Estimates for ideal, clean interfaces

At the ML-estimated r²SCAN+rVV10 level, a BaGeF₆(011̄2) [R3̄m]/TiO₂(100) [P4₂/mnm] junction shows a work of separation of 0.65 J m⁻².

According to ML-estimated r²SCAN+rVV10, a NbN(101̄0) [P6̄m2]/Ca₂AsI(101̄4) [R3̄m] junction (remark: this method failed a lab check: work of separation) has a work of separation of 0.92 J m⁻².

According to ML-estimated r²SCAN+rVV10, P21/m TaSe3(001) on P4/nmm LaOF(100) (remark: this method failed a lab check: work of separation) has a work of separation of 0.52 J m⁻².

At the ML-estimated r²SCAN+rVV10 level, a LaCu₂(0001) [P6/mmm]/SrTa₂O₆(101) [Pnma] junction (remark: this method failed a lab check: work of separation) shows a work of separation of 1.01 J m⁻².